A fitted model's guesses for known or invented materials (not calculations):

ML-HSE06+D3 run on Y18Pd4Pt2S3 (P2_1/m) finished: formation enthalpy = -0.97 eV atom⁻¹
ML-r²SCAN run on Ag6Ba8Ca2NF23 (I4/mmm) finished: formation enthalpy = -3.15 eV atom⁻¹
ML-HSEsol run on SrCu16Be7SnGe7Te32 (Cmm2) finished: formation enthalpy = -0.28 eV atom⁻¹
ML-r²SCAN+U run on Co2ZnF8 (C2/m) finished: formation enthalpy = -2.23 eV atom⁻¹
ML-r²SCAN run on Sr2IrPdSn4 (Amm2) finished: formation enthalpy = -0.65 eV atom⁻¹
ML-r²SCAN run on Mn3Al12ReP8C8 (P4/m) finished: formation enthalpy = -0.28 eV atom⁻¹
ML-r²SCAN run on Tm2V3Ge4 (P21/c) finished: formation enthalpy = -0.70 eV atom⁻¹
ML-r²SCAN+rVV10 run on BaLaGa2Te3 (P-1) finished: formation enthalpy = -1.25 eV atom⁻¹
ML-r²SCAN run on O15AuSn15 (Pmm2) finished: formation enthalpy = -1.29 eV atom⁻¹
ML-r²SCAN run on Sr2CaSb2 (P-3m1) finished: formation enthalpy = -1.17 eV atom⁻¹
ML-r²SCAN run on MnFeGe2 (Cm) finished: formation enthalpy = 0.02 eV atom⁻¹
ML-r²SCAN run on ThOBrH (Fdd2) finished: formation enthalpy = -2.48 eV atom⁻¹
ML-r²SCAN run on Mg4RhPt6Ga6 (R-3m) finished: formation enthalpy = -0.75 eV atom⁻¹
ML-r²SCAN run on La3Th4N7 (R3) finished: formation enthalpy = -1.69 eV atom⁻¹
ML-r²SCAN run on Zr4CTe5 (C2/m) finished: formation enthalpy = -0.98 eV atom⁻¹
ML-r²SCAN run on YbMgSi (Pnma) finished: formation enthalpy = -0.54 eV atom⁻¹
ML-r²SCAN+U run on MnNbP2O6 (P-1) finished: formation enthalpy = -2.28 eV atom⁻¹
ML-r²SCAN+rVV10 run on CsSn3PtSe5S5 (C2/c) finished: formation enthalpy = -0.53 eV atom⁻¹
ML-r²SCAN run on KCa(OTiN)3 (Pnma) finished: formation enthalpy = -2.37 eV atom⁻¹
ML-r²SCAN run on YPtF7 (P21/c) finished: formation enthalpy = -2.87 eV atom⁻¹
ML-PBEsol run on TlVNi4Bi6Te4 (Cmm2) finished: formation enthalpy = -0.14 eV atom⁻¹
ML-r²SCAN run on Bi12Sb3AsSe6S18 (P-1) finished: formation enthalpy = -0.38 eV atom⁻¹
ML-r²SCAN+rVV10 run on BaSr2Zn3PI9 (Pm) finished: formation enthalpy = -1.31 eV atom⁻¹
ML-r²SCAN run on ScPd3In2 (P4/mmm) finished: formation enthalpy = -0.74 eV atom⁻¹